Surrogate-model predictions for real and hypothetical materials (not calculations)

Crystal & Space group & System & Functional & Ionization energy [eV] \\
\hline
monoclinic Tl2C2O4 & P2_1/c & (010) surface & ML-r2SCAN+rVV10 & 5.55 \\
monoclinic Ba5O4(O2) & C2/m & (30-1) surface & ML-r2SCAN & 3.05 \\